These calculated values have been blurred a little, so none is exact.

In the approximate PBE0 description of C substituting for O adjacent to Si substituting for Hf in monoclinic HfO2 (P21/c), the metastable transition level above valence band (+2/+1) is about 3.08 eV.
Applied to Cl substituting for O adjacent to Zn substituting for Ga in beta-Ga2O3 (C2/m), approximate PBE0 gives the transition level above valence band (+2/+1) as 1.0 eV.
Approximate HSE06+SOC | Se_Ge on the film side of the a-Ti0.50(Si,Ge)0.50/Si0.5Ge0.5 contact (wide sample 3, site 3, neighbors: 4 Ti + 3 Si) | shift of the electron barrier | about -0.03 eV
Applied to the MgO0.86N0.1/monolayer WS2 insulator-semiconductor interface (remark: a learned potential made the glass; this method failed its lab check), approximate r²SCAN with hybrid band edges gives the electron barrier as about 2.36 eV.
